# Surrogate-model predictions for possibly hypothetical materials (not first-principles results)

* Ca$_{6}$Ru$_{2}$Au (Fmmm, #69): ML-r²SCAN bulk over shear modulus 2.07